Machine-learning estimates, not calculations

## α-quartz SiO2, interstitial vanadium diffusion, singly positive
estimated HSE06 results
migration barrier: 0.74 eV

## Si3N4, diffusing B interstitials [+3], β-phase
surrogate HSE06 results
diffusion barrier: 0.81 eV

## hexagonal SiC in P6₃mc, No. 186, vacancy-mediated vanadium diffusion on the C sublattice, 4H, charge state -2
ML-r²SCAN results
migration barrier: 3.86 eV

## ZnS in F-43m, Hf interstitial in charge state +2, zinc-blende
estimated HSE06 results
long-range migration barrier: 1.27 eV

## TaC, Pt substituting Ta and migrating via a Ta vacancy, rock-salt
estimated r2SCAN results
energy barrier for diffusion (excluding formation): 4.6 eV

## Ga2O3 in C2/m, Hf interstitial in the +2 charge state, β-phase
estimated HSE06 results
migration barrier: 1.99 eV

## rock-salt TiN, P(N) diffusing via V(N)
estimated r2SCAN results
kinetic barrier to long-range diffusion: 4.25 eV

## WS2 in P63/mmc, Cr on interstitial sites carrying total charge 0, bulk 2H
estimated HSE06 results
migration barrier: 1.03 eV

## SnO in P4/nmm, +4 state of the W interstitial, tetragonal
ML-HSE06 results
migration barrier: 1.35 eV

## Al in Fm-3m, Cu_Al–V_Al complex, fcc
estimated r2SCAN results
energy barrier for diffusion (excluding formation): 0.84 eV

## LiTaO3 in R3c, Br_i carrying total charge -1, rhombohedral
estimated r2SCAN results
long-range migration barrier: 1.14 eV

## rhombohedral YOF, diffusing Fe interstitials with charge +2
ML-predicted r2SCAN results
activation energy for migration: 2.16 eV